crystal & symmetry & system & theory & remark & result \\
\hline
(0001) trigonal GeMn2Bi2 surface & No. 164 & - & ML-r2SCAN & - & adsorption energy of CH3 by r2SCAN 1.18 eV \\
monoclinic Bi4Mo3Ce2 & No. 14 & - & ML-r2SCAN & - & bulk modulus 73 GPa \\
tetragonal PdZn4La2Si3 & No. 115 & - & ML-r2SCAN & - & shear modulus 47.6 GPa \\
I4/mmm Pt2Si(100) on Im-3 CoSb3(110) & - & - & ML-r2SCAN+rVV10 with HSE06 band edges & this method failed a lab check & electron barrier 0.65 eV \\
TlScF4 & Cmcm & - & ML-HSE06 & - & predicted band gap 5.67 eV \\
Zn2TiO4 & Pnma & (102) surface & ML-r2SCAN & - & ionization energy 7.06 eV \\
Cu(111) on ReO3(110) (rhenium trioxide structure) & - & - & ML-r2SCAN+rVV10 & this method failed a lab check & work of separation 0.92 J/m² \\
KTaO3/NaSbO3 heterojunction on SrTiO3(001) & - & - & an ML model of a dielectric-dependent hybrid + SOC & this method failed a lab check & electron barrier from the first layer into the second -1.04 eV \\
ZnAl2Te4(100) (I-4) contacted by In(001) (I4/mmm) & - & - & ML-r2SCAN+rVV10 with HSE06 band edges & this method failed a lab check & electron barrier 1.03 eV \\
BaInAsSe & R3m & Sn on As's site & ML-HSE06 & further charges may be stable & transition level above valence band (+1/0) 0.28 eV \\
MnV6Ga & R-3m & (0001) surface & ML-r2SCAN & - & work function 4.21 eV \\
Gd4Po3S4 & C2/m & interstitial Na & an ML model of the study of a defect (r2SCAN+rVV10, against HSE06's band edges) & further charges may be stable & defect's formation energy in mid-gap, under the growth that favours it 0.35 eV \\
Pna21 CdP2(100) on P63/mmc WSe2(0001), fit 2 & - & - & ML-r2SCAN+rVV10 with HSE06 band edges & - & valence offset (film less substrate) 0.27 eV \\
Fddd Sc2Se3(001) on P63/mmc MoS2(0001) & - & - & ML-r2SCAN+rVV10 with HSE06 band edges & - & valence offset (film less substrate) 0.49 eV \\
rhombohedral elemental antimony & No. 166 & single nickel impurity atom & ML-r2SCAN+rVV10 & - & heat of solution from its element 0.98 eV \\
F-43m HoNiSb(110) on P21/c La2Si2O7(011) & - & - & ML-r2SCAN+rVV10 with HSE06 band edges & 4f levels left out & valence offset (film less substrate) 4.21 eV \\
amorphous Si56Al25Ta19 oxide & - & - & an ML model of a learned potential & - & density 3.25 g/cm³ \\
monoclinic KRbSiTeS2 & No. 12 & - & ML-r2SCAN and r2SCAN+rVV10 & - & static permittivity 6.9 \\
Tl3Lu on amorphous HfO2 & - & - & ML-r2SCAN & a learned potential made the glass; this method failed a lab check & effective work function 3.42 eV \\
(1 0 2) tetragonal PbBaNa2O4 surface & No. 121 & from the bulk band edges & ML-HSE06 & - & ionization energy 5.66 eV \\
Cd(0001)/1L-PtSe2 junction & - & - & ML-r2SCAN+rVV10 with HSE06 band edges & this method failed a lab check & electron barrier 0.55 eV \\
monoclinic In2Sr3Ba3O & No. 14 & - & ML-HSE06 & - & predicted band gap 0.00 eV \\
amorphous 64.8TiO2·13.6La2O3·21.6SiO2 & - & - & an ML model of a learned potential & - & density 4.56 g/cm³ \\
rhombohedral InZn3PSe3 & No. 160 & - & ML-r2SCAN & - & electronic permittivity by r2SCAN 7.15 \\